Compound	Functional	Remark	Result
InAlAs (In content 68.75%)/AlSb interface, pseudomorphic on InP(001)	ML-HSE06+SOC	this method failed a lab check	conduction-band offset (AlSb minus In0.6875Al0.3125As) 0.62 eV
In0.0625Al0.8125Ga0.125N/AlN interface, pseudomorphic on GaN(0001)	ML-HSE06+SOC	this method failed a lab check	conduction-band offset (AlN minus In0.0625Al0.8125Ga0.125N) 0.62 eV
In0.4375Al0.3125Ga0.25P/GaP interface, pseudomorphic on Al0.625Ga0.375P(110)	ML-HSE06+SOC	this method failed a lab check	conduction-band offset (GaP minus In0.4375Al0.3125Ga0.25P) 0.46 eV
ZnCdSe (Zn content 18.75%)/SiGe (Ge content 87.5%) interface, pseudomorphic on Si0.9375Ge0.0625(001)	ML-HSE06+SOC	this method failed a lab check	conduction-band offset (Si0.125Ge0.875 minus Zn0.1875Cd0.8125Se) 0.54 eV
MgZnO (Mg content 25%)/MgZnO (Mg content 18.75%) interface, pseudomorphic on ZnO(10−10)	ML-HSE06+SOC	this method failed a lab check	conduction-band offset (Mg0.1875Zn0.8125O minus Mg0.25Zn0.75O) -0.08 eV
In0.4375Ga0.5625As0.75Sb0.25/In0.625Ga0.375As on InP(001)	ML-HSE06+SOC	this method failed a lab check	conduction-band offset (In0.625Ga0.375As minus In0.4375Ga0.5625As0.75Sb0.25) -0.18 eV
Zn0.75Cd0.25Se0.6875Te0.3125/InP interface, pseudomorphic on In0.375Al0.625As(001)	ML-HSE06+SOC	this method failed a lab check	conduction-band offset (InP minus Zn0.75Cd0.25Se0.6875Te0.3125) -0.23 eV
Al0.0625Ga0.9375Sb/AlSb on InAs0.6875Sb0.3125(001)	ML-HSE06+SOC	this method failed a lab check	conduction-band offset (AlSb minus Al0.0625Ga0.9375Sb) 0.57 eV